According to ML-r2SCAN, AuPtPd in P$\bar{3}$m1 has an interband ε$_{2}$ averaged over 800–2500 nm of 51.5.
At the ML-r2SCAN level, Ce2YRu6 in P1 shows an interband ε$_{2}$ averaged over 800–2500 nm of 65.5.